Machine-learning estimates, not calculations

triiron aluminide (110) grown on vanadium monoboride (010)
functional: estimated r2SCAN+rVV10
work of separation: 5.46 J/m²

magnesium (0001) in contact with tantalum disilicide (10−11)
functional: estimated r2SCAN+rVV10
remark: this method has passed no lab check, and failed one on pairs that react
work of separation: 1.91 J/m²

titanium monosilicide (110) grown on Ti2GaN (0001)
functional: estimated r2SCAN+rVV10
work of separation: 3.94 J/m²

NaInSe2 (10-14) grown on AlInAs2 (112) [zincblende (110)]
functional: estimated r2SCAN+rVV10
work of separation: 0.6 J/m²

cesium fluoride (110) grown on magnesium fluoride (110)
functional: estimated r2SCAN+rVV10
work of separation: 0.54 J/m²

Pm-3m TbHg(110) on P-4m2 CdZnTe2(112) [zincblende (110)]
functional: estimated r2SCAN+rVV10
remark: this method failed a lab check: work of separation
work of separation: 1.37 J/m²

AlB2-type yttrium disilicide (11-20) grown on Ti3B4 (001)
functional: estimated r2SCAN+rVV10
work of separation: 2.54 J/m²

δ-NbN (100) grown on samarium (0001)
functional: estimated r2SCAN+rVV10
work of separation: 2.41 J/m²